Ir (111) on a BeO (11−20) (wurtzite structure) substrate | ML-r²SCAN+rVV10 (remark: this method failed a lab check) | W_sep 0.78 J m-2
CuPd (110) on a VB (101) (CrB structure) substrate | ML-r²SCAN+rVV10 (remark: this method failed a lab check) | W_sep 3.87 J m-2
Sr (111) on a Li3PO4 (110) (lithiophosphate structure) substrate | ML-r²SCAN+rVV10 (remark: this method failed a lab check) | W_sep 0.44 J m-2
Pd (111) on a TiC (001) (rock salt structure) substrate | ML-r²SCAN+rVV10 (remark: this method failed a lab check) | W_sep 3.21 J m-2
Cu(001) on Si3N4(10−10) (α-silicon nitride structure) | ML-r²SCAN+rVV10 (remark: this method failed a lab check) | W_sep 2.06 J m-2
CuAu (101) on a LaGaO3 (120) (orthorhombic perovskite structure) substrate | ML-r²SCAN+rVV10 (remark: this method failed a lab check) | W_sep 1.00 J m-2
Hf (0001) on a ReB2 (10−10) (rhenium diboride structure) substrate | ML-r²SCAN+rVV10 (remark: this method failed a lab check) | W_sep 5.55 J m-2
Sb (0001) on a TiB (101) (FeB structure) substrate | ML-r²SCAN+rVV10 (remark: this method failed a lab check) | W_sep 1.59 J m-2
Co (0001) on a SrVO3 (110) (cubic perovskite structure) substrate | ML-r²SCAN+rVV10 (remark: this method failed a lab check) | W_sep 1.48 J m-2
Cu(111) on TiSi(110) (FeB structure) | ML-r²SCAN+rVV10 (remark: this method failed a lab check) | W_sep 2.86 J m-2
Cr (110) on a BaF2 (111) (fluorite structure) substrate | ML-r²SCAN+rVV10 (remark: this method failed a lab check) | W_sep 0.71 J m-2
CoAl (110) on a LiTaO3 (11−20) (lithium niobate structure) substrate | ML-r²SCAN+rVV10 (remark: this method failed a lab check) | W_sep 1.56 J m-2
Sn(100) on MgF2(110) (rutile structure) | ML-r²SCAN+rVV10 (remark: this method failed a lab check) | W_sep 0.37 J m-2
Zr (0001) on a Ni2Si (101) (Co2Si structure) substrate | ML-r²SCAN+rVV10 (remark: this method failed a lab check) | W_sep 4.40 J m-2
Re (0001) on a ZnTiO3 (0001) (ilmenite structure) substrate | ML-r²SCAN+rVV10 (remark: this method failed a lab check) | W_sep 1.29 J m-2
Ba (110) on a CaMoO4 (001) (scheelite structure) substrate | ML-r²SCAN+rVV10 (remark: this method failed a lab check) | W_sep 1.20 J m-2
TiN(001) on MoO2(100) (tugarinovite structure) | ML-r²SCAN+rVV10 (remark: this method failed a lab check) | W_sep 1.55 J m-2
Cu (111) on a Zr-terminated CaZrO3 (010) (orthorhombic perovskite structure) substrate | ML-r²SCAN+rVV10 (remark: this method failed a lab check) | W_sep 1.18 J m-2
Pt(111) on NiGe(011) (MnP structure) | ML-r²SCAN+rVV10 (remark: this method failed a lab check) | W_sep 3.16 J m-2
Sb (0001) on a Mo-terminated Mo2B (001) (CuAl2 structure) substrate | ML-r²SCAN+rVV10 (remark: this method failed a lab check) | W_sep 2.26 J m-2
W (110) on a Mo-terminated SrMoO3 (001) (cubic perovskite structure) substrate | ML-r²SCAN+rVV10 (remark: this method failed a lab check) | W_sep 3.29 J m-2
Ca (001) on a Si3N4 (10−10) (α-silicon nitride structure) substrate | ML-r²SCAN+rVV10 (remark: this method failed a lab check) | W_sep 2.57 J m-2
TiN(001) on RuO2(101) (rutile structure) | ML-r²SCAN+rVV10 (remark: this method failed a lab check) | W_sep 2.64 J m-2
NiAl (110) on a SnO2 (110) (rutile structure) substrate | ML-r²SCAN+rVV10 (remark: this method failed a lab check) | W_sep 1.79 J m-2